- tetragonal Sc$_2$MoRh$_5$B$_2$ (P4/mbm, tetragonal): ML-r²SCAN unscreened plasma frequency 3.38 eV
- O5Ni6Al (Immm): ML-r²SCAN unscreened plasma frequency 2.17 eV
- tetragonal Y$_2$Ir$_3$CuAl$_4$ (P-4m2, tetragonal): ML-r²SCAN unscreened plasma frequency 4.27 eV
- CaRuSn4 (I4/mcm): ML-r²SCAN unscreened plasma frequency 2.14 eV
- orthorhombic Ba$_4$ZnGa$_3$ (Pmm2, orthorhombic): ML-r²SCAN unscreened plasma frequency 2.20 eV
- orthorhombic Y$_3$Pd (Cmcm, orthorhombic): ML-r²SCAN unscreened plasma frequency 2.07 eV
- hexagonal Y$_5$Sc$_5$Sn$_2$Ge$_4$ (P6mm, hexagonal): ML-r²SCAN unscreened plasma frequency 1.32 eV
- hexagonal MgNi$_3$Ga$_2$ (P6/mmm, hexagonal): ML-r²SCAN unscreened plasma frequency 4.98 eV